a-Y2O3 gate dielectric on gallium phosphide by ML-r²SCAN with hybrid band edges (remark: a learned potential made the glass; this method failed a lab check) → CBO (barrier for electrons) 1.0 eV
amorphous Sn0.9Al0.1O1.95 on monolayer WSe2 by ML-r²SCAN with hybrid band edges (remark: a learned potential made the glass; this method failed a lab check) → CBO (barrier for electrons) -1.8 eV
amorphous Ti0.7Si0.3O1.71N0.19 on 4H-SiC by ML-r²SCAN with hybrid band edges (remark: a learned potential made the glass; this method failed a lab check) → CBO (barrier for electrons) 0.0 eV
a-Y0.9Zn0.1O1.45 gate dielectric on ML molybdenum disulfide by ML-r²SCAN with hybrid band edges (remark: a learned potential made the glass; this method failed a lab check) → CBO (barrier for electrons) 3.3 eV
a-Ti0.9Sc0.1O1.95 gate dielectric on gallium nitride by ML-r²SCAN with hybrid band edges (remark: a learned potential made the glass; this method failed a lab check) → CBO (barrier for electrons) 0.7 eV
a-InO1.29N0.14 gate dielectric on ML molybdenum ditelluride by ML-r²SCAN with hybrid band edges (remark: a learned potential made the glass; this method failed a lab check) → CBO (barrier for electrons) -1.2 eV
amorphous Al0.9Ga0.1O1.5 on Ge by ML-r²SCAN with hybrid band edges (remark: a learned potential made the glass; this method failed a lab check) → CBO (barrier for electrons) 2.4 eV
a-Nb0.9Hf0.1O2.45 gate dielectric on indium antimonide by ML-r²SCAN with hybrid band edges (remark: a learned potential made the glass; this method failed a lab check) → CBO (barrier for electrons) 1.8 eV
a-Ca2Nb2O7 gate dielectric on gallium nitride by ML-r²SCAN with hybrid band edges (remark: a learned potential made the glass; this method failed a lab check) → CBO (barrier for electrons) 1.4 eV
a-Sn0.8Zr0.2O2 gate dielectric on ML tungsten disulfide by ML-r²SCAN with hybrid band edges (remark: a learned potential made the glass; this method failed a lab check) → CBO (barrier for electrons) -1.2 eV
amorphous Sr0.8Mg0.2O1 on monolayer MoS2 by ML-r²SCAN with hybrid band edges (remark: a learned potential made the glass; this method failed a lab check) → CBO (barrier for electrons) 3.1 eV
a-Al0.6Si0.4O1.7 gate dielectric on In2AsP by ML-r²SCAN with hybrid band edges (remark: a learned potential made the glass; this method failed a lab check) → CBO (barrier for electrons) 4.1 eV
a-Al0.6B0.4O1.5 gate dielectric on ML tungsten disulfide by ML-r²SCAN with hybrid band edges (remark: a learned potential made the glass; this method failed a lab check) → CBO (barrier for electrons) 2.3 eV
a-Hf0.6Y0.4O1.8 gate dielectric on 4H-SiC by ML-r²SCAN with hybrid band edges (remark: a learned potential made the glass; this method failed a lab check) → CBO (barrier for electrons) 0.6 eV
a-Sn0.7Nb0.3O2.15 gate dielectric on InGaAs2 by ML-r²SCAN with hybrid band edges (remark: a learned potential made the glass; this method failed a lab check) → CBO (barrier for electrons) 0.6 eV
a-Ta0.7Si0.3O1.43N0.61 gate dielectric on 4H-SiC by ML-r²SCAN with hybrid band edges (remark: a learned potential made the glass; this method failed a lab check) → CBO (barrier for electrons) 0.1 eV